MnAg7F12 (R-3, #148) | ML-r²SCAN+U | phonon contribution to the Helmholtz free energy (T = 100 K) 29 meV per atom